Estimated by a model fitted to DFT

[surrogate r²SCAN+rVV10] Cmcm LaRh(001) on P-3m1 MgBr2(0001) (remark: this method failed a lab check: work of separation): ideal work of separation (W_sep) = 0.35 J/m^2